Calculated results with some random noise added

4H-SiC in P63mc, As substituting for Si in the first coordination shell of Mg occupying one Si site by approximate HSE06 → reaction energy gain for As_Si(+1) + Mg_Si(-2) → As_Si–Mg_Si(-1) 0.95 eV
HfO2 in Pca21, single H interstitial immediately neighbouring F at a site normally held by O by approximate HSE06 → ε(+2/0) − E_V 3.65 eV